Estimated by a model fitted to DFT

Within ML-HSE06, a Fe atom occupying a Ga lattice site paired with a Fe atom occupying a Ga lattice site in β-gallium(III) oxide [C2/m, no. 12] (remark: shallow levels aren't counted) is found to have a (0/-) level's depth below the conduction band minimum of 0.35 eV.
Sn on Hf's site next to interstitial C in monoclinic HfO2 [P21/c] was studied in ML-predicted HSE06 (remark: shallow levels aren't counted), where its (0/2-) level's depth below the conduction band minimum equals 2.11 eV.
A vacancy of O next to interstitial F in monoclinic ZrO2 [P21/c] was studied in ML-estimated HSE06 (remark: shallow levels aren't counted), where its (+/0) level's depth below the conduction band minimum equals 1.03 eV.
A Ti atom occupying a Sn lattice site paired with a Ti atom occupying a Sn lattice site in rutile tin dioxide [P4$_2$/mnm, no. 136] was studied in ML-estimated HSE06 (remark: shallow levels aren't counted), where its (+/0) level's depth below the conduction band minimum equals 2.23 eV.
Within estimated HSE06, a Mn atom occupying a Zn lattice site paired with a Ta atom occupying a Ga lattice site in monoclinic InGaZnO$_4$ (IGZO) [P2/m, no. 10] (an ordered alloy) (remark: shallow levels aren't counted) is found to have a (3+/2+) level's depth below the conduction band minimum of 2.36 eV.